# Output of a DFT surrogate for materials that may not exist (not simulated directly)

* BaIn$_2$Sn$_2$ in P4/nmm: ML-r2SCAN rigidity modulus 11.6 GPa
* monolayer MoSSe (S side down) on Zr(0001): ML-r2SCAN+rVV10 unrelaxed work of adhesion 3.19 J/m^2
* 4H-SiC (000$\bar{1}$) with a Be overlayer: ML-r2SCAN areal energy density of the interface 2.04 J/m^2
* NiSi$_2$ (111)/1L SnS contact: ML-r2SCAN+rVV10 unrelaxed work of adhesion 0.92 J/m^2
* Nb (110) on top of α-MoB-structured WB (112): ML-r2SCAN+rVV10 (remark: this method failed a lab check) W$_{sep}$ 4.82 J/m^2
* Hf4NbC4 in I4/m, neutral Nb vacancy, Nb-rich: ML-r2SCAN ΔE$_f$ 3.76 eV
* Cd$_{0.5625}$Hg$_{0.4375}$S/GaSb$_{0.8125}$As$_{0.1875}$ heterojunction grown on GaSb(001): ML-HSE06 + spin-orbit coupling (remark: this method failed a lab check) electron barrier from Hg$_{0.4375}$Cd$_{0.5625}$S into GaAs$_{0.1875}$Sb$_{0.8125}$ 0.68 eV
* CaCu3Sn3Bi2F26 in Cmcm, interstitial F: ML-HSE06 (remark: further charges may be stable) (+/0) donor level above the valence band 0.67 eV